1. a-GeSbSe (atomic ratio Ge:Sb:Se = 15:34:51): ML-HSE06 (remark: a learned potential made the glass) estimated bandgap energy with band tails omitted 1.7 eV
2. YIr₃Al₇ in R-3c, rhombohedral, Ir and Al on each other's sites, charge: 0: ML-r²SCAN formation energy of a close antisite pair 2.4 eV
3. Fe₆Cu₃I₄O₆F₂ in C2, monoclinic: ML-r2SCAN and HSE06 low-frequency dielectric constant 11
4. a-GeSiSeS (atomic ratio Ge:Si:Se:S = 23:10:42:25): ML-HSE06 (remark: a learned potential made the glass) estimated bandgap energy with band tails omitted 2.6 eV
5. (01-12) YIrH₆ surface in R-3m, rhombohedral: ML-r²SCAN ionization potential (IP) 6.3 eV
6. a-GaGeTeS (atomic ratio Ga:Ge:Te:S = 11:8:61:20): ML-r2SCAN+D3 (remark: a learned potential made the glass) formation energy -0.1 eV/atom
7. copper containing dissolved thallium at 850 kelvin: ML-r²SCAN intergranular segregation free energy -0.7 eV
8. Tb₃ONSe₂ in C2/m, monoclinic, point defect As(Se): ML-DD-RSH-CAM (remark: further charges may be stable; 4f levels left out) transition level ε(0/-) measured from the VBM 1.6 eV
9. Mn₄H₁₆Br₆N₂Ti in Pnnm, orthorhombic: ML-r2SCAN+rVV10 ΔHf -0.7 eV/atom
10. RbHfF₅ in Cmce, orthorhombic, point defect Ta(Hf), at the allowed chemical potentials that minimize its formation energy: ML-r2SCAN with HSE06 band edges (remark: further charges may be stable) midgap formation energy -0.5 eV
11. BaMn₃(As₂O₇)₂ in I-4, tetragonal: ML-r2SCAN+U (remark: without LO-TO splitting) top zone-centre optical mode 876 cm⁻¹
12. ordered Ba₀.₅Ca₀.₅As in C2/m, monoclinic: ML-r²SCAN ΔHf -1.3 eV/atom
13. LaCaSi₃ in I4mm, tetragonal: ML-r²SCAN shear modulus 34 GPa
14. YCuIn in P-62m, Cu and In on each other's sites, charge: 0: ML-r²SCAN formation energy of a close antisite pair 0.9 eV
15. Sc2VTe5 in Pm: ML-r2SCAN+rVV10 ΔHf -1.0 eV/atom
16. Mo₂Al₃ in P4₁32, cubic: ML-r²SCAN average linear thermal expansivity at T = 300 K 8 ppm/°C